Machine-learning estimates, not calculations

{"formula": "low quartz (SiO2)", "case": "complex of substitutional C on the O site and Ga at a site normally held by O at nearest-neighbour separation", "xc": "estimated HSE06", "defect-pair binding energy for C_O(-1) + Ga_O(-1) → C_O–Ga_O(-2) [eV]": 0.82}
{"formula": "monoclinic HfO2", "case": "substitutional Sc on the Hf site immediately neighbouring substitutional Ta on the Hf site", "xc": "ML-estimated HSE06", "binding energy for all-neutral constituents [eV]": 4.29}
{"formula": "fluorite CaF2", "case": "Hf_Ca-Ni_i pair", "xc": "estimated HSE06", "charge-conserving binding energy for Hf_Ca(+2) + Ni_i(+1) → Hf_Ca–Ni_i(+3) [eV]": -0.72}
{"formula": "InGaZnO4", "sg": "P2/m", "case": "F on O's site next to P on Ga's site, an ordered alloy", "xc": "ML-predicted HSE06", "neutral complex dissociation energy [eV]": 0.43}
{"formula": "beta-Ga2O3", "case": "Cl on the O sublattice paired with As at a site normally held by O at nearest-neighbour distance", "xc": "ML-estimated HSE06", "binding energy (positive if they attract) (As_O(-1) + Cl_O(+1) → As_O–Cl_O(0)) [eV]": 0.51}
{"formula": "m-ZrO2", "case": "1NN complex of the As-on-O substitution with Ba substituting for Zr", "xc": "ML-HSE06", "charge-conserving binding energy for As_O(-1) + Ba_Zr(-2) → As_O–Ba_Zr(-3) [eV]": -0.13}
{"formula": "rhombohedral perovskite LaAlO3", "case": "As at a site normally held by O as a nearest neighbour of N at a site normally held by O", "xc": "ML-estimated HSE06", "binding energy (positive if they attract) (Fermi level at mid-gap) [eV]": 0.45}
{"formula": "beta-Si3N4", "sg": "P63/m", "case": "arsenic on the nitrogen site next to a Ge_Si substitution", "xc": "ML-estimated HSE06", "complex binding energy, As_N(+2) + Ge_Si(0) → As_N–Ge_Si(+2) [eV]": 0.57}
{"formula": "α-Al2O3", "case": "C at an O site beside Ag at an Al site", "xc": "surrogate HSE06", "energy gain upon Ag_Al(-2) + C_O(+2) → Ag_Al–C_O(0) [eV]": 3.36}
{"formula": "SiGe, ordered as zinc blende (the real alloy is random)", "case": "B_Si substitution beside Ag substituting for Si", "xc": "surrogate HSE06", "defect-pair binding energy for Ag_Si(-2) + B_Si(-1) → Ag_Si–B_Si(-3) [eV]": -0.34}
{"formula": "4H-SiC", "sg": "P63mc", "case": "P on Si's site next to interstitial vanadium (V, which isn't a vacancy)", "xc": "ML-estimated hybrid DFT (HSE06)", "pairing energy for P(Si)^• + vanadium(i)^• -> (P(Si)–vanadium(i))^•• (> 0 is attractive) [eV]": -0.18}
{"formula": "diamond", "case": "Al on C's site next to interstitial Li", "xc": "surrogate HSE06", "reaction energy gain for Al_C(-1) + Li_i(+1) → Al_C–Li_i(0) [eV]": 1.92}